Estimated by a model fitted to DFT

Task: estimate the ML-predicted r2SCAN+rVV10 result for I4/mmm Ca4Bi2O(001) on F-43m BeSe(110).
Answer: interface separation energy 0.34 J m⁻²

Q: What does ML-predicted r2SCAN+rVV10 give for Pmmn Cu$_{3}$Sn(021) on Cmcm YSi(010)?
A: The interface separation energy is 2.36 J m⁻².

Task: estimate the ML-predicted r2SCAN+rVV10 result for Fm$\bar{3}$m Pd(100) on Pa$\bar{3}$ PdAs$_{2}$(110).
Answer: interface separation energy 3.09 J m⁻²

Q: What does ML-predicted r2SCAN+rVV10 give for R$\bar{3}$m PdCoO$_{2}$(0001) on Fm$\bar{3}$m SrSe(100) (remark: this method failed a lab check: work of separation)?
A: The interface separation energy is 1.82 J m⁻².